Estimates, from a fitted model

# ML-estimated refractive index; ML-estimated volume per atom [Å³/atom]; ML-estimated formation enthalpy [eV/atom]; ML-estimated bulk modulus [GPa]
Fe1.05Ca0.002Zn0.008Si0.96H6O6 = 1.6 8.04 -1.55 69
lithium hexafluorosilicate = 1.4 10.10 -3.43 42
Tm2SiAs2O2 = 3.0 17.91 -2.26 100
CuLa3Li2O3F7 = 1.7 12.64 -3.54 90
Ca0.75Ni0.25F2 = 1.4 12.63 -3.70 90
Zn0.986Se0.0755Te0.6795Sb0.259 = 3.0 27.4 -0.49 52
SbCr5W8O26 = 2.7 11.20 -2.16 190
K0.7Li0.3FeCl3 = 1.7 23.6 -1.60 23
BeAlSiS5H = 2.2 18.19 -0.97 42
SrCsZr2F11 (C2/m) = 1.5 16.06 -3.96 30
RbErH2CO5 = 1.6 12.22 -2.17 49
Mo2RbLi3O8 = 1.7 15.65 -2.26 29
SiTiCuO5 = 2.0 11.06 -2.62 120
B4C0.97Ge0.03 = 2.8 7.63 -0.11 240
VAlRbH2O5 = 1.7 12.35 -2.28 49
CuSrS1.9Te0.1O8 (P21/c) = 1.6 12.63 -1.91 55
CaFe(GeO3)2 = 1.9 12.04 -2.22 110
RbIF4 = 1.5 19.61 -2.00 17
FeTiCl6 (C2/c) = 2.1 23.6 -1.50 15
HgAg2AlCa2F11 = 1.5 13.46 -2.91 71
cesium zirconate = 1.8 21.9 -2.76 48
In5Tb3O12 = 2.0 13.51 -2.68 160
Ni3Rb2K5Cl13 = 1.6 27.1 -1.78 18
Ta0.56Nb0.44BO4 = 2.2 8.93 -2.92 280